ML estimates for real and hypothetical materials

Formula & Functional & Remark & Separation work [J/m²] \\
\hline
Fm-3m HfN (100)/P6$_{3}$mc InN (10-10) interface, lattice match 2 & ML-r²SCAN+rVV10 & this method failed a lab check & 2.6 \\
I-4 Ti$_{3}$Ge (110)/P6$_{3}$/mmc Tl (0001) interface & ML-r²SCAN+rVV10 & this method failed a lab check & 1.8 \\
F-43m LiAlGe (110)/F-43m CdS (110) interface & ML-r²SCAN+rVV10 & this method failed a lab check & 1.5 \\
P-6m2 NbN (10-11)/F-43m InN (110) interface & ML-r²SCAN+rVV10 & this method failed a lab check & 3.5 \\